Estimated by a model fitted to DFT

When a Ta–Te defect pair (Ta_{Ge}–Te_{O}) in rutile GeO2 (#136) is calculated with ML-HSE06 (remark: shallow levels aren't counted), the ε(3+/2+) − E_v is 0.96 eV.